Task: estimate the ML-r2SCAN+rVV10 result for Mg5Ga6Bi6 (space group P63/m).
Answer: Q_LSP (−ε′/ε″) at 633 nm 0.2

Task: estimate the ML-DFT-r2SCAN result for Zr3Sc2Cu27Pt4 (space group P4/mmm).
Answer: Q_LSP (−ε′/ε″) at 633 nm 0.2

Task: estimate the ML-DFT-r2SCAN result for Cr3NbS8 (space group R-3m).
Answer: Q_LSP (−ε′/ε″) at 633 nm 0.0

Task: estimate the ML-DFT-r2SCAN result for Y3Zr3IrTe2 (space group P-62m).
Answer: Q_LSP (−ε′/ε″) at 633 nm 0.1